Q: What does ML-HSE06 + SOC give for the junction between Zn<sub>x</sub>Mg<sub>1−x</sub>S (x = 0.3125) and AlAs<sub>1−x</sub>P<sub>x</sub> (x = 0.1875) on a (110) GaP substrate (remark: this method failed a lab check)?
A: The barrier height for holes going from Zn<sub>0.3125</sub>Mg<sub>0.6875</sub>S to AlAs<sub>0.8125</sub>P<sub>0.1875</sub> is -1.95 eV.

Task: estimate the ML-HSE06 + SOC result for the junction between In<sub>x</sub>Al<sub>1−x</sub>As (x = 0.75) and In<sub>0.5625</sub>Al<sub>0.4375</sub>As<sub>0.5625</sub>P<sub>0.4375</sub> on a (001) GaP<sub>0.0625</sub>Sb<sub>0.9375</sub> substrate (remark: this method failed a lab check).
Answer: barrier height for holes going from In<sub>0.75</sub>Al<sub>0.25</sub>As to In<sub>0.5625</sub>Al<sub>0.4375</sub>As<sub>0.5625</sub>P<sub>0.4375</sub> 0.11 eV

Q: What does ML-HSE06 + SOC give for MgS0.9375Se0.0625/In0.25Ga0.75As0.9375Sb0.0625 on Ge(110) (remark: this method failed a lab check)?
A: The barrier height for holes going from MgS<sub>0.9375</sub>Se<sub>0.0625</sub> to In<sub>0.25</sub>Ga<sub>0.75</sub>As<sub>0.9375</sub>Sb<sub>0.0625</sub> is -2.49 eV.

Task: estimate the ML-HSE06 + SOC result for the junction between CdSe and AlAs<sub>1−x</sub>Sb<sub>x</sub> (x = 0.75) on a (001) GaSb substrate (remark: this method failed a lab check).
Answer: barrier height for holes going from CdSe to AlAs<sub>0.25</sub>Sb<sub>0.75</sub> -1.07 eV